Provenance: each value below was estimated by a machine-learned model emulating the named method, and none was calculated or measured. Some random noise has been added.

The value we adopt for the ML-estimated HSE06 binding energy (positive if they attract) (between neutral defects) of Bi on Si's site next to Bi on Si's site in α-quartz SiO2 (P3221) is 1.8 eV.
With the ML-estimated r2SCAN+rVV10 functional, the relaxed interfacial work of separation for a layer of Nb(110) on a substrate of GaN(101̄0) with boron at a coverage of 0.17 ML sandwiched between them (remark: this method failed its lab check) works out to 3.3 J/m2.
Evaluating the segregation energy (final minus initial energy as the dopant leaves the semiconductor interior for the best interface site) for Sb on Ge(110) with one chlorine atom in an interstitial position at the interface (remark: an idealized interface) with ML-estimated r²SCAN gives -3.7 eV.
With the ML-estimated HSE06 functional, the interstitial binding energy (relative to the existing neutral cluster and a distant neutral interstitial, positive if bound) for niobium at an interstitial site trapped by a vacancy decorated with one In on adjacent substitutional sites in diamond-cubic Ge (Fd-3m) works out to about 2.7 eV.
System: MoC(101̄1) coated with In(101), with nitrogen impurities at 7.3e14 cm⁻² at the boundary (remark: this method has passed no lab check, and failed one on pairs that react); functional: ML-estimated r2SCAN+rVV10; relaxed separation work (lower of the values for leaving the impurity on the film or on the substrate): 1.28 J/m2.
Going by ML-estimated HSE06, the association energy (energy released on pairing, with all species neutral) for a single palladium adatom in the first coordination shell of substitutional silicon on the W site in WSe₂ monolayer should be 2.7 eV.
Here the association energy for neutral defects (positive = bound) for the C interstitial next to Ge-site Co in zinc-blende SiGe (F-43m, ordered alloy structure) is given by ML-estimated HSE06 as about 2.2 eV.
For a complex of the iron adatom and a single boron atom replacing W at nearest-neighbour separation in WS₂ monolayer (remark: all defects neutral), the pairwise binding energy expected from ML-estimated HSE06 is 4.20 eV.
Going by ML-estimated r2SCAN+rVV10, the work of adhesion (energy per area to part the interface into relaxed surfaces, leaving the impurity where the energy is lower) for an overlayer of Au(111) on zinc blende-type SiC(110) with 1.2e15 atoms/cm² of hydrogen at the buried interface (remark: this method failed its lab check) should be about 0.4 J/m2.
Note that the ML-estimated HSE06 binding energy Eb (neutral pair from neutral constituents, positive = bound) for the Ca-S pair (Ca_Hf–S_O) in monoclinic HfO₂ is about 0.7 eV.
In ML-estimated r²SCAN, the segregation energy (energy change on moving the dopant from inside the semiconductor to its most stable interface site) associated with the Ti₅Si₃/Ge(001) interface with an extra hafnium atom between lattice sites (remark: an idealized interface) is -2.6 eV.
Next is Cu(111) bonded to LiNbO₃(112̄0) with 3.7e14 oxygen atoms per square centimetre in between (remark: not checked against measurements), where ML-estimated r²SCAN puts the relaxed adhesion energy (work per area to split the interface, minimized over which surface keeps the impurity) at 1.3 J/m2.
Using ML-estimated HSE06, we find that the neutral-interstitial binding energy for a single Sn2V defect in α-germanium with an extra nitrogen atom between lattice sites attached is 3.2 eV.
Note that the ML-estimated r²SCAN interfacial work of separation (both surfaces relaxed, impurity retained by the one that binds it more strongly) for Ru(0001) on SnO₂(110) with an amount of hydrogen equivalent to 1/2 ML between them (remark: not checked against measurements) is 1.1 J/m2.
Method: ML-estimated r²SCAN; property: interface segregation energy; structure: ScAl₃ on Si(110) with beryllium on the Si sublattice at the interface (remark: an idealized interface); value: about -2.3 eV.
Property: film-substrate work of separation (including relaxation, with the impurity remaining on the surface where it is more stable); system: a film of TiN(001) on LiTaO₃(112̄0) with 6.2e14 oxygen atoms per square centimetre at the interface (remark: not checked against measurements); ML-estimated r²SCAN value: 1.68 J/m2.
